Estimated by a model fitted to DFT

Task: estimate the estimated HSE06 result for the Ba_Hf-O_i pair in polar orthorhombic HfO2 (remark: shallow levels aren't counted).
Answer: transition level above valence band (-2/-4) 2.62 eV